# Output of a DFT surrogate (not first-principles results)

Calculations on Ba4BiAsI2 (space group P2/m) with ML-r2SCAN + SOC yield a SOC-induced spin-splitting parameter α (conduction band) of 0.000 eV Å. With ML-DFT-r2SCAN, we obtain for Hf5PdSb3 (space group P63/mcm) an Im ε_inter at ħω = 0.5 eV of 63. Calculations on MgPb3Cl8 (space group R-3m) with ML-DFT-r2SCAN yield a non-SOC r2SCAN band gap of 3.7 eV. Calculations on K4BrH3 (space group Pmmn) with ML-r2SCAN + SOC yield a r2SCAN gap with SOC of 4.0 eV. Calculations on BaCrP2O7 (space group P2_1/c) with ML-r2SCAN+U yield an electron DOS effective mass of 14 m₀. Calculations on MgCo3Mo2P3 (space group P3) with ML-DFT-r2SCAN yield a mean imaginary part of the interband dielectric function from 800 to 2500 nm of 32. Calculations on MgBi2TiO6 (space group R3) with ML-DFT-r2SCAN yield a density-of-states mass m_d* for holes of 9 m₀. Calculations on Ta3Ti6Si3B14 (space group Pmmm) with ML-DFT-PBEsol yield a Young's modulus of 488 GPa.